A fitted model's guesses for real and hypothetical materials (not first-principles results):

Formula & Symmetry & System & Theory & Remark & Result \\
\hline
NaPt(SO$_4$)$_2$ & C2/m & - & ML-HSE06 & - & estimated VBM–CBM gap 2.54 eV \\
Mg$_2$MnPb$_2$Cl$_{10}$ & P1 & - & ML-r2SCAN+rVV10 & - & electron band mass 1.76 m_e \\
FeCoRe6B8 & Pmm2 & - & ML-r2SCAN & - & plasma energy 3.13 eV \\
Na$_2$AuAs & Cmcm & Na$_{\mathrm{i}}$ center, at the allowed chemical potentials that minimize its formation energy & ML-r2SCAN+rVV10 with HSE06 band edges & further charges may be stable & energy of defect formation with the Fermi level at the gap centre 0.91 eV \\
ordered Zr$_{0.25}$Ti$_{0.75}$C & I4/mmm & C vacancy (V$_{\mathrm{C}}$) diffusion, path: the easiest & ML-r2SCAN on a learned potential's paths & - & migration barrier 3.53 eV \\
SmSnO$_3$Cl & C2/m & - & ML-r2SCANh & - & ε$_s$ 11.1 \\
In$_{0.1875}$Ga$_{0.8125}$As$_{0.6875}$Sb$_{0.3125}$/In$_{0.25}$Ga$_{0.75}$As$_{0.375}$P$_{0.625}$ (substrate: GaAs(001)) & - & - & ML-HSE06 + spin-orbit coupling & this method failed a lab check & conduction-band offset (In$_{0.25}$Ga$_{0.75}$As$_{0.375}$P$_{0.625}$ minus In$_{0.1875}$Ga$_{0.8125}$As$_{0.6875}$Sb$_{0.3125}$) 0.19 eV \\
tetragonal Nb$_4$O$_5$ (100)/fcc Au (100) interface & - & - & ML-r2SCAN+rVV10 & this method failed a lab check & W$_{sep}$ 3.08 J m⁻² \\